Estimates for ideal, clean interfaces

ML-r²SCAN+rVV10 gives NiB(010) on top of Ti₂N(111) a work per unit area to separate the interface into two free surfaces of 3.84 J m⁻².
ML-r²SCAN+rVV10 predicts that Ir₃Si₄(100) on top of ScS(100) has a work per unit area to separate the interface into two free surfaces of 1.94 J m⁻².
ML-r²SCAN+rVV10 predicts that Al(110) on top of Ni(111) has a work per unit area to separate the interface into two free surfaces of 3.57 J m⁻².
ML-r²SCAN+rVV10 gives Sn(100) on top of HgF₂(100) (remark: this method failed a lab check: work of separation) a work per unit area to separate the interface into two free surfaces of 2 J m⁻².
ML-r²SCAN+rVV10 predicts that TiAl₃(001) on top of SrHfO₃(010) (remark: this method failed a lab check: work of separation) has a work per unit area to separate the interface into two free surfaces of 1.63 J m⁻².
ML-r²SCAN+rVV10 predicts that BaSiO₃(001) on top of TaVO₅(101) has a work per unit area to separate the interface into two free surfaces of 0.44 J m⁻².
ML-r²SCAN+rVV10 gives Nb₂Se(001) on top of hexagonal Co(0001) a work per unit area to separate the interface into two free surfaces of 2.09 J m⁻².
ML-r²SCAN+rVV10 predicts that ScPt(110) on top of TbHg(111) has a work per unit area to separate the interface into two free surfaces of 2.31 J m⁻².